Q: What does ML-r²SCAN+rVV10 give for NaLiCdGeS4 in Pc, no. 7 (temperature: 300)?
A: The Tr(κL)/3 of the isotopically pure material at 300 K (BTE, r2SCAN functional) is 1.81 W/m-K.

Task: estimate the ML-r²SCAN+U result for BaCaCu2Ag2F12 in R3, no. 146 (300 K).
Answer: monoisotopic lattice thermal conductivity 1.03 W/m-K